README: all listed values are machine-learned estimates of what the stated method would give and should not be cited as calculations or measurements. Some random noise has been added.

Surrogate HSE06 | the nearest-neighbour pair of Br at a site normally held by O and a single Be vacancy in wurtzite BeO | binding energy (separated minus paired, all defects neutral) | 8.42 eV
Result for a single Cd atom replacing Si adjacent to S on the C sublattice in SiC (F-43m), surrogate HSE06 level, binding energy (cost of moving the two defects far apart, all species neutral): 3.70 eV.
Property: binding energy (drop in energy from two distant neutral defects to one neutral pair); system: C on the Ti sublattice next to a single Cu interstitial in TiO2 (P42/mnm); surrogate HSE06 value: 1.4 eV.
[surrogate HSE06] The binding energy (energy released when two neutral defects form a neutral pair) for a single O atom replacing Te immediately neighbouring Al occupying one Cd site in CdTe is 0.9 eV.
Density functional theory with surrogate HSE06 puts the defect binding energy (pair and separate parts all uncharged, positive means bound) for the nearest-neighbour pair of an extra Zn atom on the monolayer and the O-on-Mo substitution in monolayer MoTe2 at 2.5 eV.
For the association energy (energy released on pairing, with all species neutral) of BeO containing an extra Li atom between lattice sites and the C_O substitutional defect as nearest neighbours, surrogate HSE06 yields about 5.2 eV.
The surrogate HSE06 functional places the pair dissociation energy (energy needed to split the neutral pair into isolated neutral defects) for a complex of one Li atom in an interstitial position and Nb at an interstitial site at nearest-neighbour separation in α-Al2O3 at 0.23 eV.
